Estimated by a model fitted to DFT

compound	method	remark	work per unit area to separate the interface into two free surfaces [J/m2]
Mg2PN3 (100) [Cmc2_1]/AlF3 (0001) [R-3c]	estimated r2SCAN+rVV10	-	0.6
Ta2C (0001) [P-3m1]/Pd2Si (0001) [P-62m]	estimated r2SCAN+rVV10	-	4.6
Pbcn Rh2O3(100) on R-3 ZnSnF6(01-12)	estimated r2SCAN+rVV10	-	0.9
Pd2Si (11-21) [P-62m]/TaO2 (101) [P4_2/mnm]	estimated r2SCAN+rVV10	-	2
F-43m CdTe(110) on Cmce KO(110)	estimated r2SCAN+rVV10	-	0.8
Co2MnSn (100) [Fm-3m]/ZrC (100) [Fm-3m]	estimated r2SCAN+rVV10	-	3.5
Rb2TeCl6 (111) [Fm-3m]/PtS (100) [P4_2/mmc]	estimated r2SCAN+rVV10	-	0.7
Fm-3m TiC(100) on Cmce Ba2PdF6(100)	estimated r2SCAN+rVV10	this method failed a lab check: work of separation	1.1
GdNbO4 (22-1) [C2/c]/CeO2 (111) [Fm-3m]	estimated r2SCAN+rVV10	-	1.5
Pm-3m Ni3Ge(111) on Fd-3m Pd13Te3(111)	estimated r2SCAN+rVV10	-	3.2
PdCu3 (110) [Pm-3m]/VP (10-10) [P6_3/mmc]	estimated r2SCAN+rVV10	-	2.7
Ti5Se4 (100) [I4/m]/Si (111) [Fd-3m]	estimated r2SCAN+rVV10	this method failed a lab check: work of separation	1.4